LaBi2S4I (R3m); ML-HSE06 hybrid DFT; estimated VBM–CBM gap 1.94 eV